Calculated results with some random noise added

approximate HSE run on sapphire (aluminum oxide), La–Zr complex (La_Al–Zr_Al) finished: transition level below conduction band (+3/+2) = 8.46 eV